Compound, Symmetry, Functional, Total magnetic moment per atom [μB per atom]
Ta7C2, Fmmm, ML-r²SCAN, 0.00
ReBr2F2, P1, ML-r²SCAN+rVV10, 0.00